Predictions of a model fitted to DFT for real and hypothetical materials:

According to ML-r²SCAN+rVV10, bilayer Ta2O5 (remark: this method failed a lab check) has a work of separation of 0.434 J/m².
At the ML-r²SCAN+rVV10 level, bilayer SnBr2 (remark: this method failed a lab check) shows a work of separation of 0.208 J/m².
According to ML-r²SCAN+rVV10, bilayer PdI2O6 (remark: this method failed a lab check) has a work of separation of 0.803 J/m².
At the ML-r²SCAN+rVV10 level, bilayer AgNH3Br (remark: this method failed a lab check) shows a work of separation of 0.325 J/m².
At the ML-r²SCAN+rVV10 level, bilayer Mn3Sn2O5(OH)4 (remark: this method failed a lab check) shows a work of separation of 0.495 J/m².
At the ML-r²SCAN+rVV10 level, bilayer TiSe (remark: this method failed a lab check) shows a work of separation of 0.436 J/m².
According to ML-r²SCAN+rVV10, bilayer Pb5S2I6 (remark: this method failed a lab check) has a work of separation of 0.220 J/m².
At the ML-r²SCAN+rVV10 level, bilayer Zn2Co2S5 (remark: this method failed a lab check) shows a work of separation of 0.459 J/m².
At the ML-r²SCAN+rVV10 level, bilayer LaSe3 (remark: this method failed a lab check) shows a work of separation of 0.343 J/m².
At the ML-r²SCAN+rVV10 level, bilayer TeO (remark: this method failed a lab check) shows a work of separation of 0.450 J/m².
According to ML-r²SCAN+rVV10, bilayer NaB(OH)4 (remark: this method failed a lab check) has a work of separation of 0.563 J/m².
According to ML-r²SCAN+rVV10, bilayer InGaSe3 (remark: this method failed a lab check) has a work of separation of 0.255 J/m².
According to ML-r²SCAN+rVV10, bilayer CuBr(SH) (remark: this method failed a lab check) has a work of separation of 0.276 J/m².
According to ML-r²SCAN+rVV10, bilayer PdAsS (remark: this method failed a lab check) has a work of separation of 0.458 J/m².
According to ML-r²SCAN+rVV10, bilayer InSe (remark: this method failed a lab check) has a work of separation of 0.240 J/m².
According to ML-r²SCAN+rVV10, bilayer CrP2S7 (remark: this method failed a lab check) has a work of separation of 0.222 J/m².
At the ML-r²SCAN+rVV10 level, bilayer GaTe (remark: this method failed a lab check) shows a work of separation of 0.232 J/m².
According to ML-r²SCAN+rVV10, bilayer TaNi2TeSe (remark: this method failed a lab check) has a work of separation of 0.366 J/m².
According to ML-r²SCAN+rVV10, bilayer Bi2Te2Se (remark: this method failed a lab check) has a work of separation of 0.294 J/m².
At the ML-r²SCAN+rVV10 level, bilayer BiOI (remark: this method failed a lab check) shows a work of separation of 0.270 J/m².
At the ML-r²SCAN+rVV10 level, bilayer (BrO)2SO4 (remark: this method failed a lab check) shows a work of separation of 0.209 J/m².
According to ML-r²SCAN+rVV10, bilayer TcO3Cl (remark: this method failed a lab check) has a work of separation of 0.227 J/m².
According to ML-r²SCAN+rVV10, two-layer Mg3Ge2O5(OH)4 (bulk space group 185) (remark: this method failed a lab check) has a work of separation of 0.348 J/m².
At the ML-r²SCAN+rVV10 level, bilayer MnPTe4 (remark: this method failed a lab check) shows a work of separation of 0.367 J/m².